Machine-learning estimates, not calculations

[ML-estimated r2SCAN+rVV10] copper dialuminide (110) [I4/mcm]/zirconium disulfide (0001) [P-3m1] (remark: this method failed a lab check: work of separation): work of separation per unit area = 0.65 J m-2
[ML-estimated r2SCAN+rVV10] BaAg5(10-10) [P6/mmm]/HfRu(100) [Pm-3m]: work of separation per unit area = 2.87 J m-2
[ML-estimated r2SCAN+rVV10] LaRh(010) [Cmcm]/ruthenium diboride (001) [Pmmn]: work of separation per unit area = 2.9 J m-2
[ML-estimated r2SCAN+rVV10] Pm-3m LaB6(111) on Pm-3m YbIn(111): work of separation per unit area = 1.63 J m-2
[ML-estimated r2SCAN+rVV10] I-4 ZnIn2Te4(100) on F-43m InP(110): work of separation per unit area = 0.46 J m-2
[ML-estimated r2SCAN+rVV10] magnesium stannide (110) [Fm-3m]/NaErS2(10-14) [R-3m]: work of separation per unit area = 0.64 J m-2
[ML-estimated r2SCAN+rVV10] Fd-3m LuRh2(111) on Pm-3m YbHg(110): work of separation per unit area = 3.03 J m-2
[ML-estimated r2SCAN+rVV10] niobium monoxide (100) [Pm-3m]/cadmium sulfide (100) [F-43m] (remark: this method failed a lab check: work of separation): work of separation per unit area = 2.43 J m-2